Estimated by a model fitted to DFT

* monoclinic ZrO2 (space group P21/c), P on Zr's site next to Re on Zr's site: estimated HSE06 (remark: shallow levels aren't counted) transition level above valence band (+2/+1) 3.69 eV